Estimated by a model fitted to DFT

surrogate HSE gives Ti on a lattice site paired with vanadium at an interstitial site in diamond cubic Si an E_b (isolated defects minus complex) for Ti_Si⁰ + vanadium_i⁺¹ → (Ti_Si–vanadium_i)⁺¹ of 0.46 eV.
ML-estimated r²SCAN predicts that diffusion of interstitial Ta in ZnTe (F-43m) (zinc-blende, 2+ charge state) has a migration barrier of 1.54 eV.
ML-predicted HSE gives Cu on Sn's site next to Li on Sn's site in alpha-SnO (P4/nmm) an E_b (isolated defects minus complex) for Cu_Sn⁰ + Li_Sn⁻¹ → (Cu_Sn–Li_Sn)⁻¹ of 0.18 eV.
ML-predicted HSE predicts that a Cu–Ga defect pair (Cu_i–Ga_i) in α-GaN has an E_b (isolated defects minus complex) for neutral defects of 1.75 eV.